LaSc2Co9 in R-3m | ML-r2SCAN | solar absorptance α_s (opaque) 37 %
Ta₅Cu₄Si₄ in I4/m | ML-r2SCAN | elastic constant C12 141 GPa
titanium disilicide (010) (Cmcm)/cubic carbon(110) interface, fit 3 | ML-r2SCAN+rVV10 with HSE06 band edges (remark: this method failed a lab check) | p-type SBH 1.0 eV
CsLa₅Si₂Ge₂Te₄S₃ in P2₁/m | ML-PBEsol | net spin moment 0.00 μB per atom
amorphous Zr38La32Y30 oxide | ML-r2SCAN+rVV10 (remark: a learned potential made the glass) | average nearest-neighbor bond length 2.30 Å
Al₂In₂Ni₂Ag in P4/mmm | ML-r2SCAN | Re ε_r at 633 nm wavelength -2
Sn₄PTe₂Ga in P2/m | ML-r2SCAN+rVV10 | energy of the lowest-lying plasmon 15 eV
BaZn₄O₅ in I4̄ | ML-r2SCANh | mean atomic volume 14 Å3/atom